Estimated by a model fitted to DFT

* cubic Ca (100)/fcc Pt (110) interface: ML-r2SCAN+rVV10 work of separation 4.17 J/m²
* orthorhombic perovskite SrRuO3 (010)/hexagonal SrPd5 (10-10) interface: ML-r2SCAN+rVV10 work of separation 2.11 J/m²
* cubic ScB12 (110)/L12 ThRh3 (111) interface: ML-r2SCAN+rVV10 work of separation 4.19 J/m²
* Fm-3m Pd(100) on R-3m LaCuO2(01-12): ML-r2SCAN+rVV10 (remark: this method failed a lab check: work of separation) work of separation 1.44 J/m²
* hexagonal MoS2 (0001)/tetragonal AlGaAs2 (112) [zincblende (110)] interface: ML-r2SCAN+rVV10 work of separation 0.26 J/m²
* Pm-3m TiIr3(100) on P213 PtAl(100): ML-r2SCAN+rVV10 work of separation 3.92 J/m²
* α-Al (100)/cubic ZnS (110) interface: ML-r2SCAN+rVV10 (remark: this method failed a lab check: work of separation) work of separation 0.65 J/m²
* Fm-3m Rb2O(110) on Fm-3m HgF2(110): ML-r2SCAN+rVV10 work of separation 1.94 J/m²
* hexagonal NbN (10-10)/cubic CaSe (100) interface: ML-r2SCAN+rVV10 (remark: this method failed a lab check: work of separation) work of separation 0.64 J/m²
* Cmcm ScGe(001) on Im-3m Fe(110): ML-r2SCAN+rVV10 work of separation 2.98 J/m²
* Sc (0001) deposited on O-terminated PtCoO2 (0001): ML-r2SCAN+rVV10 (remark: this method has passed no lab check, and failed one on pairs that react) work of separation 6.41 J/m²
* tetragonal V3B2 (201)/α-Ta (110) interface: ML-r2SCAN+rVV10 work of separation 5.57 J/m²
* TiSi2 (001) (Fddd)/monoclinic NbAs2 (001) interface: ML-r2SCAN+rVV10 work of separation 3.07 J/m²
* Pnma Co2Si(001) on Pm-3m Sr3SnO(100): ML-r2SCAN+rVV10 work of separation 2.11 J/m²
* fcc Pt (110)/cubic AgSbF6 (110) interface: ML-r2SCAN+rVV10 (remark: this method failed a lab check: work of separation) work of separation 0.96 J/m²
* Imma BaAg2(011) on C2/m Y2Si2O7(110): ML-r2SCAN+rVV10 (remark: this method failed a lab check: work of separation) work of separation 1.08 J/m²
* orthorhombic LaRh (010)/B1 NaI (100) interface: ML-r2SCAN+rVV10 (remark: this method failed a lab check: work of separation) work of separation 0.38 J/m²
* P6/mmm YB2(10-10) on I4/mmm Bi2O2Se(101): ML-r2SCAN+rVV10 (remark: this method failed a lab check: work of separation) work of separation 2.24 J/m²
* Sr (001) deposited on TaSi2 (11−21): ML-r2SCAN+rVV10 (remark: this method has passed no lab check, and failed one on pairs that react) work of separation 1.6 J/m²
* P21/m HfSe3(101) on Fd-3m Si(110): ML-r2SCAN+rVV10 work of separation 1.12 J/m²
* P63/mmc Nb2GaC(0001) on Pm-3m VIr3(111): ML-r2SCAN+rVV10 work of separation 5.86 J/m²
* P63/mmc CaIn2P2(0001) on F-43m AlP(110): ML-r2SCAN+rVV10 work of separation 1.37 J/m²
* cubic GaSb (100)/orthorhombic KAuO2 (010) interface: ML-r2SCAN+rVV10 work of separation 0.53 J/m²
* tetragonal NbPd3 (101)/cubic LaNi2 (111) interface: ML-r2SCAN+rVV10 work of separation 3.3 J/m²